crystal & symmetry & theory & result \\
\hline
SeHgInSb$_{2}$ & R$\bar{3}$m & ML-r2SCAN+rVV10 & tensile modulus 31 GPa \\
BaCuPa$_{2}$O$_{7}$ & P$\bar{1}$ & ML-r2SCAN & largest local spin moment inside an integration sphere 0.7 Bohr magnetons \\
K$_{2}$RbRhCl$_{6}$ & R$\bar{3}$ & ML-r2SCAN+rVV10 & effective mass of electrons along the crystallographic c axis 3 m_e \\
La$_{4}$Ge$_{2}$N & I4/mmm & ML-r2SCAN & 11 component of the elastic stiffness tensor in Voigt notation 128 GPa \\